# Predictions of a model fitted to DFT for materials that may not exist (not simulated directly)

Ga0.27Si0.67Sb0.06 glass by ML-r2SCAN+rVV10 (remark: a learned potential made the glass) → ΔE_form 0.16 eV atom⁻¹
Sr3Sc2O6 (I4/mmm), Cl_O by ML-r2SCAN with HSE06 band edges (remark: further charges may be stable) → ε(+/0) − Ev 3.32 eV